Estimated by a model fitted to DFT

Fd-3m HfMo2(110) on I4/mmm TaNi2(001) | ML-estimated r2SCAN+rVV10 | work of separation W_sep 4.73 J m⁻²
Fm-3m ZrC(100) on Fm-3m Cu(110) | ML-estimated r2SCAN+rVV10 | work of separation W_sep 2.38 J m⁻²
TaN-terminated Ta2N(10−11)–Co(0001) interface | ML-estimated r2SCAN+rVV10 (remark: this method has passed no lab check, and failed one on pairs that react) | work of separation W_sep 3.18 J m⁻²
Nb3Te4(10-10) (P63/m) on top of Cu2O(110) (Pn-3m) | ML-estimated r2SCAN+rVV10 (remark: this method failed a lab check: work of separation) | work of separation W_sep 1.71 J m⁻²
P-3m1 MgBr2(0001) on Fm-3m Li2O(111) | ML-estimated r2SCAN+rVV10 | work of separation W_sep 0.21 J m⁻²
Pd7Se2(100) (P21/c) on top of K2Pt(111) (Fm-3m) | ML-estimated r2SCAN+rVV10 (remark: this method failed a lab check: work of separation) | work of separation W_sep 1.2 J m⁻²
YGa2(0001) (P6/mmm) on top of ThRh3(110) (Pm-3m) | ML-estimated r2SCAN+rVV10 | work of separation W_sep 4.12 J m⁻²
Ag2F(10-10) (P-3m1) on top of Bi2Al4O9(010) (Pbam) | ML-estimated r2SCAN+rVV10 (remark: this method failed a lab check: work of separation) | work of separation W_sep 0.62 J m⁻²
LaTe(100) (Fm-3m) on top of TaMoN(001) (P4/nmm) | ML-estimated r2SCAN+rVV10 | work of separation W_sep 1.13 J m⁻²
Ta5B6(010) (Cmmm) on top of BeAl2O4(010) (Pnma) | ML-estimated r2SCAN+rVV10 (remark: this method failed a lab check: work of separation) | work of separation W_sep 1.53 J m⁻²
SrNbO3(101) (Pnma) on top of Ir(100) (Fm-3m) | ML-estimated r2SCAN+rVV10 | work of separation W_sep 3.22 J m⁻²
PtGe(001) (Pnma) on top of MoO2(100) (P42/mnm) | ML-estimated r2SCAN+rVV10 | work of separation W_sep 0.85 J m⁻²
RhSi(110) (P213) on top of SrHfO3(001) (Pnma) | ML-estimated r2SCAN+rVV10 (remark: this method failed a lab check: work of separation) | work of separation W_sep 1.58 J m⁻²
Y2Si2O7(111)–La(111) interface | ML-estimated r2SCAN+rVV10 (remark: this method failed a lab check: a work of adhesion's change between two substrates) | work of separation W_sep 1.27 J m⁻²
Ba2PbO4(001) (I4/mmm) on top of Cu3TaTe4(100) (P-43m) | ML-estimated r2SCAN+rVV10 | work of separation W_sep 0.79 J m⁻²
K(110) on VN(001) (rock salt structure) | ML-estimated r2SCAN+rVV10 (remark: this method has passed no lab check, and failed one on pairs that react) | work of separation W_sep 0.66 J m⁻²
RbSmO2(0001) (R-3m) on top of InSe(0001) (R3m) | ML-estimated r2SCAN+rVV10 | work of separation W_sep 0.31 J m⁻²
baddeleyite-type ZrO2(111)–Rh(111) interface | ML-estimated r2SCAN+rVV10 (remark: this method failed a lab check: a work of adhesion's change between two substrates) | work of separation W_sep 1.43 J m⁻²
Hf2S(0001) (P63/mmc) on top of RbTmS2(10-14) (R-3m) | ML-estimated r2SCAN+rVV10 (remark: this method failed a lab check: work of separation) | work of separation W_sep 1.91 J m⁻²
Cmcm CrB(111) on Pbam Ca2SnO4(101) | ML-estimated r2SCAN+rVV10 (remark: this method failed a lab check: work of separation) | work of separation W_sep 1.49 J m⁻²
Sb(0001) (R-3m) on top of RuO2(100) (P42/mnm) | ML-estimated r2SCAN+rVV10 | work of separation W_sep 0.76 J m⁻²
TlF(100) (Pbcm) on top of KAuO2(011) (Pmmm) | ML-estimated r2SCAN+rVV10 | work of separation W_sep 0.33 J m⁻²
Re(10-10) (P63/mmc) on top of SrF2(110) (Fm-3m) | ML-estimated r2SCAN+rVV10 (remark: this method failed a lab check: work of separation) | work of separation W_sep 0.62 J m⁻²
YP(100) (Fm-3m) on top of C(0001) (P63/mmc) | ML-estimated r2SCAN+rVV10 | work of separation W_sep 0.38 J m⁻²
CoSi(110) (P213) on top of PtSn(10-11) (P63/mmc) | ML-estimated r2SCAN+rVV10 | work of separation W_sep 2.61 J m⁻²
SmRh(100) (Pm-3m) on top of NiF2(100) (P42/mnm) | ML-estimated r2SCAN+rVV10 (remark: this method failed a lab check: work of separation) | work of separation W_sep 1.74 J m⁻²
TlBiTe2(0001) (R-3m) on top of Sr2NI(10-14) (R-3m) | ML-estimated r2SCAN+rVV10 | work of separation W_sep 0.34 J m⁻²
ZrO2-terminated BaZrO3(001)–Li(110) interface | ML-estimated r2SCAN+rVV10 (remark: this method failed a lab check: a work of adhesion's change between two substrates) | work of separation W_sep 1.06 J m⁻²
Cr5B3(112) (I4/mcm) on top of IrGe4(10-10) (P3121) | ML-estimated r2SCAN+rVV10 | work of separation W_sep 4.08 J m⁻²
Y3Ge5(011) (Fdd2) on top of KZnF3(100) (Pm-3m) | ML-estimated r2SCAN+rVV10 (remark: this method failed a lab check: work of separation) | work of separation W_sep 1.44 J m⁻²
P21/c Co2Al9(101) on R-3m Sb2Te3(0001) | ML-estimated r2SCAN+rVV10 (remark: this method failed a lab check: work of separation) | work of separation W_sep 1.11 J m⁻²
IrO2(100) (P42/mnm) on top of Bi4Se3(0001) (R-3m) | ML-estimated r2SCAN+rVV10 | work of separation W_sep 1.04 J m⁻²